Approximate values from a learned model for possibly hypothetical materials (not simulated directly).

When ordered Cd₀.₂Zn₀.₈Te (P3m1) is calculated with ML-r2SCANh, the ε_inf is 7.11.